formula & method & remark & metal gate effective work function [eV] \\
\hline
Lu3Tc on amorphous HfO2 & ML-DFT-r2SCAN & a learned potential made the glass; this method failed a lab check & 3.29 \\
Zr3Ba on amorphous HfSiO4 with 7 O/nm² between them & ML-DFT-r2SCAN & a learned potential made the glass; this method failed a lab check & 3.55 \\
crystalline Zn3Nb on amorphous ZrO2 with 7 O/nm² between them & ML-DFT-r2SCAN & a learned potential made the glass; this method failed a lab check & 4.36 \\
Re3Y on amorphous SiO2 & ML-DFT-r2SCAN & a learned potential made the glass; this method failed a lab check & 3.35 \\
La3Ir on amorphous HfO2 & ML-DFT-r2SCAN & a learned potential made the glass; this method failed a lab check & 3.28 \\
TaV on amorphous ZrO2 & ML-DFT-r2SCAN & a learned potential made the glass; this method failed a lab check & 3.90 \\
Cr3Hf in contact with a-SiO2 & ML-DFT-r2SCAN & a learned potential made the glass; this method failed a lab check & 3.79 \\
In3Os in contact with a-ZrO2 & ML-DFT-r2SCAN & a learned potential made the glass; this method failed a lab check & 3.98 \\
CoPt in contact with a-SiO2 & ML-DFT-r2SCAN & a learned potential made the glass; this method failed a lab check & 4.80 \\
V3Co in contact with a-ZrO2 & ML-DFT-r2SCAN & a learned potential made the glass; this method failed a lab check & 4.01 \\
largely disordered AlHf in contact with a-Al2O3 & ML-DFT-r2SCAN & a learned potential made the glass; this method failed a lab check & 3.63 \\
Ni3Pt in contact with a-ZrO2, interfacial oxygen 2 nm⁻² & ML-DFT-r2SCAN & a learned potential made the glass; this method failed a lab check & 4.84 \\
crystalline Mo3Ru on amorphous SiO2 & ML-DFT-r2SCAN & a learned potential made the glass; this method failed a lab check & 4.27 \\
CaTa in contact with a-SiO2 & ML-DFT-r2SCAN & a learned potential made the glass; this method failed a lab check & 2.96 \\
largely disordered Tc3Lu in contact with a-HfO2 & ML-DFT-r2SCAN & a learned potential made the glass; this method failed a lab check & 3.75 \\
Co3Pb in contact with a-SiO2 & ML-DFT-r2SCAN & a learned potential made the glass; this method failed a lab check & 4.11 \\
BaNb in contact with a-ZrO2 & ML-DFT-r2SCAN & a learned potential made the glass; this method failed a lab check & 3.53 \\
crystalline PtTaC2 in contact with a-Al2O3 & ML-DFT-r2SCAN & a learned potential made the glass; this method failed a lab check & 4.32 \\
Re3Be in contact with a-HfO2 & ML-DFT-r2SCAN & a learned potential made the glass; this method failed a lab check & 3.96 \\
crystalline Mo3CaC4 in contact with a-HfO2, interfacial oxygen 2 nm⁻² & ML-DFT-r2SCAN & a learned potential made the glass; this method failed a lab check & 3.78 \\
Sn3Ni on amorphous HfO2 & ML-DFT-r2SCAN & a learned potential made the glass; this method failed a lab check & 4.32 \\
crystalline Mo3Ti in contact with a-ZrO2 & ML-DFT-r2SCAN & a learned potential made the glass; this method failed a lab check & 3.83 \\
Nb3In on amorphous HfO2 with 4.5 O/nm² between them & ML-DFT-r2SCAN & a learned potential made the glass; this method failed a lab check & 4.16 \\
RhTi in contact with a-Al2O3 & ML-DFT-r2SCAN & a learned potential made the glass; this method failed a lab check & 4.00 \\
Ti3Pd in contact with a-HfSiO4 & ML-DFT-r2SCAN & a learned potential made the glass; this method failed a lab check & 3.98 \\
WAu in contact with a-Al2O3 & ML-DFT-r2SCAN & a learned potential made the glass; this method failed a lab check & 4.60 \\
largely disordered Zr3Cr in contact with a-HfO2 & ML-DFT-r2SCAN & a learned potential made the glass; this method failed a lab check & 3.55 \\
largely disordered Hf3Os in contact with a-Al2O3 & ML-DFT-r2SCAN & a learned potential made the glass; this method failed a lab check & 3.66 \\
Hf3Sc on amorphous HfSiO4 & ML-DFT-r2SCAN & a learned potential made the glass; this method failed a lab check & 3.80 \\
Al3Pb in contact with a-HfO2 & ML-DFT-r2SCAN & a learned potential made the glass; this method failed a lab check & 3.50 \\
Si3Ti on amorphous Al2O3 with 4.5 O/nm² between them & ML-DFT-r2SCAN & a learned potential made the glass; this method failed a lab check & 4.14 \\
largely disordered Pt3Sr in contact with a-ZrO2, interfacial oxygen 4.5 nm⁻² & ML-DFT-r2SCAN & a learned potential made the glass; this method failed a lab check & 4.84 \\